crystal & method & remark & work of interfacial separation per unit area [J/m2] \\
\hline
Pb(111) deposited on Y$_2$Si$_2$O$_7$(111) & ML-r2SCAN+rVV10 & this method failed a lab check & 0.42 \\